| Formula | Symmetry | Theory | Estimated band gap [eV] |
|---|---|---|---|
| Be₉In₁₄GeTe₃₂ | C2/m | ML-HSE06 | 0.81 |